Estimates, from a fitted model

For each compound: ML-estimated highest phonon frequency [cm⁻¹]; ML-estimated Debye temperature [K]
LaZn0.57Cd0.03Sb2 182 242
BiAsH2F10 1517 218
BaCdV2O7 (P-1) 946 313
Cd3P0.1As1.9 257 188
tetragonal Fe3Ba5F19 (I4cm) 571 292
BaZn2Ge2O7 869 338
Ni0.98Cu0.02Nb2O6 (Pbcn) 887 501
BaMn2ZrTi2O9 773 488
La2InSn2 169 206
Na3Al2Fe3P2S14 578 261
YAl3Au4O12 763 405
hexagonal Rb2ReH9 (P-62m) 2010 203
Sb7AlO12 797 285
cubic Co0.05N0.95 (Fd-3m) 2600 180
AlS2H 1986 349
NdAl3(FeO3)4 779 642
InAs0.79Sb0.21 218 235
MgGe0.8Si0.2TeO6 792 550
LaMn4Sb12 201 256
Rb2Al3 367 226
In0.27Ga0.73As 262 306
NaPdSeO6 766 362
AgGeNO 918 302
Ba2LiIO6 702 374